Machine-learning estimates, not calculations

| Compound | Symmetry | System | Theory | Remark | Result |
|---|---|---|---|---|---|
| monoclinic ZrO2 | P21/c | P on O's site next to interstitial Ni | ML-HSE06 | shallow levels aren't counted | ε(+/0) − E$_v$ 2.59 eV |
| rhombohedral lanthanum aluminum oxide | R$\bar{3}$c | interstitial Mo ($\mathrm{Mo_{i}}$) diffusion, 4+ charge state | ML-predicted HSE06 | - | migration barrier 2.53 eV |
| C | Fd-3m | B on C's site next to interstitial K | ML-estimated HSE06 | - | pair binding energy for neutral defects (energy cost of separating the pair) 6.54 eV |
| β-gallia | C2/m | $\mathrm{W_{Ga}}$-$\mathrm{Sc_{Ga}}$ pair | estimated HSE06 | - | pair binding energy for neutral defects (energy cost of separating the pair) 0.05 eV |